Crystal; Symmetry; Method; ρλ [×10⁻¹⁶ Ω m²]
Y3FeRu4; Pmmm; ML-DFT-r2SCAN; 12.8
Ca2IrPd3Ni4; P-4m2; ML-DFT-r2SCAN; 16.1
Y3Ir; I4/mmm; ML-DFT-r2SCAN; 22.6
NiPtZn6; Fmmm; ML-DFT-r2SCAN; 9.7
Ca3Ti6GeC5; C2; ML-DFT-r2SCAN; 29.6
Ni4IrPd3; I4/mmm; ML-DFT-r2SCAN; 8.3
Y5Ru4Cu; P4/mmm; ML-DFT-r2SCAN; 12.2
MoCo2N; Cmcm; ML-DFT-r2SCAN; 17.7
Y8Os5; C2/m; ML-DFT-r2SCAN; 33.8
WSbIr; Imm2; ML-DFT-r2SCAN; 30.4
Hf8C4ON3; R-3m; ML-DFT-r2SCAN; 13.7
TiNbC2; P4/mmm; ML-DFT-r2SCAN; 9.3
ScRhIrTl2; I-4m2; ML-DFT-r2SCAN; 17.2
Ba2Mg3Ag4; P-3m1; ML-DFT-r2SCAN; 18.5
Si4CuIn3; P4/mmm; ML-DFT-r2SCAN; 13.1
ScInZr2N2; P63/mmc; ML-DFT-r2SCAN; 20.6
Zr4Cu3Bi8; P-4m2; ML-DFT-r2SCAN; 23.4
Y8Bi2PSe4O; P2; ML-DFT-r2SCAN; 37.7
CaSc2Pd9; P4/mmm; ML-DFT-r2SCAN; 13.2
Nb2PtS5; C2/m; ML-DFT-r2SCAN; 133
Sr2NiAg3; Fmmm; ML-DFT-r2SCAN; 19.9
Y2CrIn2Ni3Ge2; P-4m2; ML-DFT-r2SCAN; 21.9
CrInO4; I41md; ML-r²SCAN+U; 273
TiNi4V5; P21/m; ML-DFT-r2SCAN; 16.8